CoIrS6Sb2 (space group No. 44), Sb diffusing interstitially, ion charge: 2, path: the easiest by ML-r2SCAN+rVV10 on a learned potential's paths => migration energy 0.64 eV
Nb2Ag4BiSe8 (space group I-42m), Ag migration by the interstitial mechanism, path: the easiest by ML-r2SCAN on a learned potential's paths => migration energy 0.18 eV